In place of calculations or measurements, all entries below give a machine-learned model's estimate of what the named method would yield. Some random noise has been added.

ML-predicted DFT-r2SCAN puts the dopant segregation energy (best interface site relative to the semiconductor interior, negative if the interface is preferred) for one niobium atom in an interstitial position at the Si (110) face beneath a layer of PtAl2 (relaxed from COD 9009032) (remark: an idealized interface) at -2.24 eV.
Here the film-substrate work of separation (including relaxation, with the impurity remaining on the surface where it is more stable) for Mo (110) bonded to ε-TaN-structured TaN (11-20) with boron at a dose of 2.6e14 cm^-2 in between (remark: this method has passed no lab check, and failed one on pairs that react) is given by ML-predicted r²SCAN+rVV10 as 3.0 J m-2.
At the ML-predicted DFT-HSE06 level, the neutral-interstitial binding energy for an interstitial platinum atom trapped by a vacancy decorated with four Bi on adjacent substitutional sites in diamond-cubic germanium is 1.1 eV.
The Eb for neutral pair from neutral constituents (positive if bound) for vanadium on Si's site next to interstitial Ti in diamond cubic Si (Fd-3m), according to ML-predicted DFT-HSE06, is 1.64 eV.
Within ML-predicted DFT-r2SCAN, the segregation energy (energy change on moving the dopant from inside the semiconductor to its most stable interface site) for a single sodium interstitial at the interface that Ge (001) forms with Ca5Si3 (relaxed from COD 1525743) (remark: an idealized interface) comes to -0.80 eV.
ML-predicted DFT-HSE06 predicts the complex binding energy (neutral defects, positive = bound) for a pair made of N at the S position and an interstitial Al atom in zinc blende ZnS to be about 4.6 eV.
The ML-predicted DFT-HSE06 prediction for the binding energy of the complex (neutral defects, energy cost of separating the pair) of the As–O complex (As_P–Oᵢ) in zincblende GaP is 0.3 eV.
The ML-predicted DFT-HSE06 binding energy (drop in energy from two distant neutral defects to one neutral pair) for nitrogen on the Se sublattice paired with bromine substituting for Se at nearest-neighbour distance in WSe2 monolayer is 2.2 eV.
This section concerns the Li–Sc complex (Li_i–Sc_i) in diamond cubic Si (Fd-3m, No. 227), whose binding energy for neutral defects (positive = bound) in ML-predicted DFT-HSE06 is 0.90 eV.
Method: ML-predicted r²SCAN+rVV10; property: separation energy per unit area (after relaxation, impurity kept on the side that minimizes the energy); structure: a layer of Ni (001) on a substrate of LiGaO2 (010) with 1.1e15 atoms/cm² of hydrogen sandwiched between them (remark: this method failed a lab check: a work of adhesion's change between two substrates); value: 1.46 J m-2.
ML-predicted DFT-HSE06 puts the E_bind for neutral defects (isolated defects minus complex) for a defect pair of C incorporated on the Ge sublattice and Sb incorporated on the Ge sublattice (CGe–SbGe) in tetragonal germanium oxide at about 1.20 eV.
